These calculated values have been blurred a little, so none is exact.

Note on Bi_N at the In$_{0.25}$Ga$_{0.75}$N/GaN(0001) interface (2.85×10¹⁴/cm²): partition energy (inside In0.25Ga0.75N less inside GaN) with approximate r²SCAN is about -0.6 eV.
With exchange and correlation described by approximate HSE06, the partition energy (inside In0.5Ga0.5P less inside GaAs) for Se in place of As or P at the interface of In0.5Ga0.5P on GaAs(001) (1.56×10¹⁴ per cm²) is -0.07 eV.
Approximate HSE06 partition energy (inside In0.5Al0.5As less inside InP) for C substituting for As or P at the In$_{0.5}$Al$_{0.5}$As/InP(001) interface (1.43×10¹⁴/cm²): about -0.64 eV.
In the approximate r²SCAN description of Zn substituting for Al or Ga at the Al$_{0.25}$Ga$_{0.75}$N/GaN(0001) interface (2.85×10¹⁴/cm²), the partition energy (inside Al0.25Ga0.75N less inside GaN) is -0.01 eV.
As for Se replacing Ge or Si at the interface between Si$_{0.75}$Ge$_{0.25}$ and the Si(001) substrate (1.69×10¹⁴/cm²) (remark: the alloy is an ordered stand-in), the partition energy (inside Si0.75Ge0.25 less inside Si) with approximate r²SCAN comes out at -0.02 eV.
Using approximate HSE06, we find that the partition energy (inside Si0.5Ge0.5 less inside Si) for C in place of Ge or Si at the interface of Si0.5Ge0.5 on Si(001) (1.69×10¹⁴ per cm²) (remark: the alloy is an ordered stand-in) is about 0.22 eV.
In this work, the partition energy (inside Si less inside Si0.75Ge0.25) for H as an interstitial at the interface of Si on Si0.75Ge0.25(001) (1.66×10¹⁴ per cm²) (remark: the alloy is an ordered stand-in) at the approximate r²SCAN level is -0.10 eV.
Going by approximate HSE06, the partition energy (inside InAs less inside GaSb) for an interstitial hydrogen atom at the interface of InAs grown on (001)-oriented GaSb (1.33×10¹⁴/cm²) should be -0.01 eV.
